Estimated by a model fitted to DFT

We ran ML-HSE06 on yttrium at an indium site next to a hydrogen atom at an interstitial site in zinc-blende InP (remark: shallow levels aren't counted) and found that its +1/-1 thermodynamic level (from VBM) is 1.31 eV.